Rough figures, taken from calculations and perturbed at random

Calculations on the C_O-Y_Zr pair in HfZrO4 (space group Pc) (an ordered alloy) with approximate HSE06 yield a (+1/-1) level measured from the valence band maximum of 3.36 eV.
Calculations on the N_O substitutional defect paired with a single Ta atom replacing Hf at nearest-neighbour distance in monoclinic HfO2 (space group P21/c) with approximate HSE06 yield a E(+3/0) − E_VBM of 1.11 eV.